Properties predicted by machine learning for materials that may not exist.

orthorhombic Y4Ir3Ge (Pmm2), Y–Ir antisite pair, charge: 0 by ML-r2SCAN -> close anti-site pair energy 3.0 eV